A fitted model's guesses (not simulated directly).

ML-r²SCAN predicts that Nb3Ti on amorphous Al2O3 (remark: a learned potential made the glass) has a work of separation W_sep without relaxation of 3.23 J/m2.
ML-r²SCAN predicts that NbSc on amorphous ZrO2 (remark: a learned potential made the glass) has a work of separation W_sep without relaxation of 4.61 J/m2.
ML-r²SCAN predicts that a largely disordered LuTi gate electrode on a-Al2O3, with 2 O/nm² at the interface (remark: a learned potential made the glass) has a work of separation W_sep without relaxation of 4.36 J/m2.
ML-r²SCAN gives a VTa gate electrode on a-HfO2 (remark: a learned potential made the glass) a work of separation W_sep without relaxation of 3.58 J/m2.
ML-r²SCAN gives a crystalline OsRu gate electrode on a-HfSiO4, with 2 O/nm² at the interface (remark: a learned potential made the glass) a work of separation W_sep without relaxation of 0.92 J/m2.
ML-r²SCAN gives Nb3Bi on amorphous HfO2 (remark: a learned potential made the glass) a work of separation W_sep without relaxation of 0.83 J/m2.
ML-r²SCAN predicts that a Ni3Ir gate electrode on a-HfSiO4, with 7 O/nm² at the interface (remark: a learned potential made the glass) has a work of separation W_sep without relaxation of 1.32 J/m2.
ML-r²SCAN gives a RuHf gate electrode on a-Al2O3 (remark: a learned potential made the glass) a work of separation W_sep without relaxation of 3.01 J/m2.
ML-r²SCAN predicts that a CdAl gate electrode on a-Al2O3 (remark: a learned potential made the glass) has a work of separation W_sep without relaxation of 1.08 J/m2.
ML-r²SCAN gives crystalline Ir3Pt on amorphous Al2O3 with 7 O/nm² between them (remark: a learned potential made the glass) a work of separation W_sep without relaxation of 1.36 J/m2.
ML-r²SCAN predicts that an AlRh gate electrode on a-SiO2 (remark: a learned potential made the glass) has a work of separation W_sep without relaxation of 0.68 J/m2.
ML-r²SCAN gives largely disordered Ga3Ca on amorphous HfO2 with 4.5 O/nm² between them (remark: a learned potential made the glass) a work of separation W_sep without relaxation of 2.85 J/m2.
ML-r²SCAN gives largely disordered MgV on amorphous ZrO2 (remark: a learned potential made the glass) a work of separation W_sep without relaxation of 3.02 J/m2.
ML-r²SCAN gives ScRu on amorphous Al2O3 (remark: a learned potential made the glass) a work of separation W_sep without relaxation of 3.37 J/m2.
ML-r²SCAN predicts that a crystalline Ti3WC4 gate electrode on a-ZrO2 (remark: a learned potential made the glass) has a work of separation W_sep without relaxation of 1.60 J/m2.
ML-r²SCAN predicts that BiLa on amorphous Al2O3 (remark: a learned potential made the glass) has a work of separation W_sep without relaxation of 1.72 J/m2.
ML-r²SCAN gives crystalline Mo3Ru on amorphous ZrO2 (remark: a learned potential made the glass) a work of separation W_sep without relaxation of 2.86 J/m2.
ML-r²SCAN gives a crystalline Ru3W gate electrode on a-ZrO2 (remark: a learned potential made the glass) a work of separation W_sep without relaxation of 2.26 J/m2.
ML-r²SCAN gives a crystalline NbN gate electrode on a-HfSiO4 (remark: a learned potential made the glass) a work of separation W_sep without relaxation of 1.34 J/m2.
ML-r²SCAN gives a crystalline Ti3AlN4 gate electrode on a-HfSiO4, with 4.5 O/nm² at the interface (remark: a learned potential made the glass) a work of separation W_sep without relaxation of 3.42 J/m2.
ML-r²SCAN gives a LuV gate electrode on a-ZrO2, with 2 O/nm² at the interface (remark: a learned potential made the glass) a work of separation W_sep without relaxation of 4.44 J/m2.
ML-r²SCAN gives a LaZn gate electrode on a-ZrO2 (remark: a learned potential made the glass) a work of separation W_sep without relaxation of 3.42 J/m2.
ML-r²SCAN predicts that an AuCo gate electrode on a-SiO2 (remark: a learned potential made the glass) has a work of separation W_sep without relaxation of 0.07 J/m2.
ML-r²SCAN gives a crystalline AgTc gate electrode on a-HfSiO4 (remark: a learned potential made the glass) a work of separation W_sep without relaxation of 0.56 J/m2.
ML-r²SCAN predicts that crystalline NbAlC2 on amorphous HfO2 (remark: a learned potential made the glass) has a work of separation W_sep without relaxation of 2.75 J/m2.
ML-r²SCAN gives a NbLa3 gate electrode on a-HfO2 (remark: a learned potential made the glass) a work of separation W_sep without relaxation of 3.05 J/m2.
ML-r²SCAN predicts that a crystalline TiZrC2 gate electrode on a-ZrO2 (remark: a learned potential made the glass) has a work of separation W_sep without relaxation of 1.96 J/m2.
ML-r²SCAN gives a CaSc gate electrode on a-ZrO2 (remark: a learned potential made the glass) a work of separation W_sep without relaxation of 4.05 J/m2.
ML-r²SCAN predicts that a largely disordered Co3Sr gate electrode on a-Al2O3, with 2 O/nm² at the interface (remark: a learned potential made the glass) has a work of separation W_sep without relaxation of 2.64 J/m2.
ML-r²SCAN predicts that WSi on amorphous Al2O3 (remark: a learned potential made the glass) has a work of separation W_sep without relaxation of 1.21 J/m2.
ML-r²SCAN gives Mo3Y on amorphous SiO2 (remark: a learned potential made the glass) a work of separation W_sep without relaxation of 2.40 J/m2.
ML-r²SCAN gives a ZrTa gate electrode on a-SiO2 (remark: a learned potential made the glass) a work of separation W_sep without relaxation of 2.93 J/m2.